Learned estimates of DFT results for materials that may not exist.

Task: estimate the ML-r2SCAN result for Pr2Zn5In (Cmcm).
Answer: plasma frequency ωp 2.96 eV

Q: What does ML-r2SCAN give for amorphous Si66Mg34 oxynitride with 9% N (remark: a learned potential made the glass)?
A: The formation energy per atom (ΔEf) is -2.72 eV per atom.

Task: estimate the ML model of the study of adsorption in HSE06+D4 (starting from r2SCAN's structures) result for the (114) surface of LaPd6Al (P4/mmm).
Answer: energy of adsorption of hydrogen from D4-corrected HSE06 -0.86 eV

Q: What does ML-r2SCAN+rVV10 give for a-Se0.42Sb0.36Te0.22 (remark: a learned potential made the glass)?
A: The formation energy per atom (E_form) is -0.12 eV per atom.

Task: estimate the ML-r2SCAN result for LaMn4O9P3S3 (P1).
Answer: estimated bandgap 2.56 eV

Task: estimate the ML-r2SCAN with HSE06 band edges result for Hf5Sn3 on c-BN(110) (remark: this method failed a lab check).
Answer: ΦBn 3.03 eV

Q: What does ML-r2SCAN+rVV10 give for Pnma Cr3C(010) on Im-3m Ta(110) (remark: this method failed a lab check)?
A: The separation work is 5.86 J/m².

Task: estimate the ML-r2SCAN result for O7TcY3 (C222_1).
Answer: r2SCAN electronic dielectric constant 5.25

Q: What does ML-HSE06 give for the (10-11) facet of Ba2BiO6Ta (R-3) (from the bulk band edges)?
A: The ionisation energy is 3.62 eV.

Task: estimate the ML-r2SCAN result for CuPtS2 (R-3m).
Answer: formation energy per atom -0.30 eV per atom

Q: What does ML-r2SCAN give for YMo6S8 (R-3)?
A: The formation energy per atom is -1.06 eV per atom.

Q: What does ML-r2SCAN+U give for CoFe2F8 (C2/m) (at 300 K)?
A: The lattice thermal conductivity without isotope scattering is 4.3 W/m-K.

Q: What does ML-r2SCAN+rVV10 give for a-Ge0.7Si0.21Ga0.09O1.95 (remark: a learned potential made the glass)?
A: The E-modulus is 48.1 GPa.

Task: estimate the ML-r2SCAN with hybrid band edges result for GaN with an a-Ta0.7B0.3O2.2 overlayer (remark: a learned potential made the glass; this method failed a lab check).
Answer: CBO (insulator relative to the semiconductor) 1.44 eV

Task: estimate the ML-r2SCAN with HSE06 band edges result for the Ti3AlC2/AlGaAs2(001) contact (remark: this method failed a lab check).
Answer: ΦBn 0.72 eV

Task: estimate the ML-r2SCAN result for the (010) facet of AuMoW2 (Immm).
Answer: work function Φ 4.81 eV

Q: What does ML-r2SCAN give for the (100) facet of anticotunnite magnesium germanide?
A: The work function Φ is 3.11 eV.

Q: What does ML-HSE06 give for Cs2I6Th (Fm-3m)?
A: The estimated bandgap is 3.91 eV.

Task: estimate the ML-r2SCAN+rVV10 result for Pnnm In4Se3(010) on P21/c SrNb2O6(010), fit 2 (remark: this method failed a lab check).
Answer: separation work 0.43 J/m²

Q: What does ML-r2SCAN give for BNiO3 (R-3c) (remark: without LO-TO splitting)?
A: The highest-frequency Γ mode without LO–TO splitting is 1213 cm-1.

Task: estimate the ML-r2SCAN with HSE06 band edges result for an Al interstitial (Al(i)) in ordered In0.125Al0.875N (Cm) (at the chemical potential limit most favorable to the defect) (remark: further charges may be stable).
Answer: energy of defect formation with the Fermi level at the gap centre 6.79 eV

Task: estimate the ML-r2SCAN result for PtTm2 (Pnma).
Answer: incompressibility 84 GPa

Task: estimate the ML-r2SCAN+rVV10 result for K2MgSe4Zr (P2/m).
Answer: mh 0.73 mₑ

Task: estimate the ML-r2SCAN+rVV10 result for Bi2Na4O5 (P-1).
Answer: estimated bandgap 2.72 eV

Q: What does ML-r2SCAN+rVV10 with HSE06 band edges give for cubic BaTe(100) covered by orthorhombic LaBO3(101)?
A: The valence-band edge of the film above that of the substrate is -2.84 eV.

Q: What does ML-r2SCAN+U+rVV10 give for NaMg2Ga2SO9 (P-1)?
A: The modulus of rigidity is 44.4 GPa.

Q: What does ML-r2SCAN give for the Cl–Al antisite pair in aluminum chloride oxide (Pca2₁, #29) (charge: 0)?
A: The swap energy ΔE_swap for two nearby atoms is 7.58 eV.

Task: estimate the ML-r2SCAN+rVV10 with HSE06 band edges result for the Zr-ended SrZrO3(101)–Nb(110) interface.
Answer: ΦBn 1.36 eV

Q: What does ML-r2SCAN give for the (010) facet of Mo6NbV (Amm2)?
A: The work function Φ is 4.53 eV.

Task: estimate the ML model of the study of adsorption in HSE06 (starting from r2SCAN+rVV10's structures) result for the (011) surface of AuInSe2 (Fdd2).
Answer: adsorption energy E_ads of S at the HSE06 level 0.62 eV

Task: estimate the ML-r2SCAN result for the (11-20) facet of NaRuS6Sr3 (R-3c) (from the bulk band edges).
Answer: ionisation energy 3.75 eV

Task: estimate the ML-r2SCAN with hybrid band edges result for Ga2AsSb with an a-B0.6Hf0.4O1.7 overlayer (remark: a learned potential made the glass; this method failed a lab check).
Answer: CBO (insulator relative to the semiconductor) 3.30 eV